Estimates, from a fitted model

For each compound: ML-estimated heat conductivity [W/(m K)]; ML-estimated formation enthalpy [eV per atom]; ML-estimated atomic volume Ω [Å³ per atom]; ML-estimated bulk modulus B [gigapascals]
CoCS3: 4.0 -0.20 16.84 43.3
Na2PdMg: 80 -0.19 22.7 28.7
LiY0.6Lu0.4F4 (I4_1/a): 4.4 -4.05 11.84 84
CaMnS3: 1.8 -1.36 20.5 58
CuSiS3: 2.1 -0.63 20.1 38.7
Y4AlIn3S6O6: 2.2 -2.42 17.94 100
Tm3Al5O12 (thulium aluminium garnet): 9 -3.68 10.60 190
Pb0.95Ba0.05S: 1.4 -0.58 26.5 52